Estimates for ideal, clean interfaces

divanadium carbide (110)–strontium(001) interface by ML-predicted r²SCAN+rVV10 (remark: this method has passed no lab check, and failed one on pairs that react) -> work of separation W_sep 2 J m⁻²